A fitted model's guesses

1. Pb1 Sn1 Te2 (P4/mmm), point defect Fe_i: an ML model of the study of a defect (r2SCAN+rVV10, against HSE06's band edges) (remark: further charges may be stable) ΔEf of the defect at midgap under optimal growth conditions for its formation 1.72 eV
2. Fe3 Ga2 Hf1 (P6/mmm): ML-r2SCAN predicted energy band gap 0.00 eV
3. Mg1 Pt3 Se9 Sn1 (Pnma): ML-r2SCAN+rVV10 effective mass of a hole (m*h) 1.08 m₀
4. Hf2Co3GeC3O15 (P42/m), Co migration by the vacancy mechanism, charge: 2, path: the easiest: ML-r2SCAN on a learned potential's paths migration energy ΔEm 1.54 eV
5. C12H26Br2CaN6O8 (P-1), N and Ca on each other's sites, charge: 0: ML-r2SCAN+rVV10 antisite pair formation energy (nearby sites) 4.67 eV
6. Rh contact on ZnO(000-1): ML-r2SCAN interfacial energy γ 2.00 J/m^2
7. Ni3Si contact on Ga2AsP(110): ML-r2SCAN with HSE06 band edges (remark: this method failed a lab check) Schottky barrier to the conduction band 0.99 eV
8. Cmce BaSiN2(010) on P21 AsS2(100): ML-r2SCAN+rVV10 (remark: this method failed a lab check) work of separation W_sep 0.60 J/m^2
9. Ga2 Ge3 Mg3 O12 (Ia-3d): ML-r2SCAN me* 0.32 m₀
10. P6/mmm Li3N(10-10) on P4/nmm SnO(001), fit 2: ML-r2SCAN+rVV10 with HSE06 band edges Ev(Li3N) - Ev(SnO) -0.06 eV
11. α-In2Se3 monolayer (tetrahedral In down) in contact with NiSi2(111): ML-r2SCAN+rVV10 unrelaxed W_sep 0.29 J/m^2
12. Fe2 Hg1 In2 O6 Sn1 (P21/m), (011) face: ML-r2SCAN E_surf 0.59 J/m^2
13. Ac1 B3 H12 (Fm-3c), (111) face, from the bulk band edges: ML-r2SCAN VBM depth below vacuum 7.77 eV
14. C20H36N4O10 (P-1): ML-r2SCAN+rVV10 predicted energy band gap 4.50 eV
15. Na2ThMnO4 (P2/c), (001) surface: ML-r2SCAN+U VBM depth below vacuum 3.01 eV
16. CdPbO2 (Cm): ML-HSE06 predicted energy band gap 2.31 eV
17. Hf2 Ni4 Sb4 Ti1 (I-42m): ML-r2SCAN shear elastic modulus 70 GPa
18. K6Pr3Zn2Sb2Cl29 (C2/m): ML-r2SCAN κL (avg., isotopically pure, 300 K, r2SCAN-BTE) 0.36 W/mK
19. MoSi2N4 monolayer in contact with Ni(110): ML-r2SCAN+rVV10 with HSE06 band edges (remark: this method failed a lab check) Schottky barrier to the conduction band 0.00 eV
20. Bi1 La1 O3 (Pm-3m), (211) face: ML-r2SCAN E_surf 0.24 J/m^2
21. MgCN2(01-12)/AlAsO4(01-12): ML-r2SCAN+rVV10 with HSE06 band edges Ev(MgCN2) - Ev(AlAsO4) 2.30 eV
22. Ge3 Mg2 O8 (C2/m), (11-1) face, from the bulk band edges: ML-r2SCAN VBM depth below vacuum 8.10 eV
23. Tb5O4(SO3)2Cl3 (C2/m), Cl migration by the vacancy mechanism, charge: -1, path: the easiest: ML-HSE06 on a learned potential's paths migration energy ΔEm 0.80 eV
24. K2 O8 Ru3 (C2/m): ML-HSE06 predicted energy band gap 1.58 eV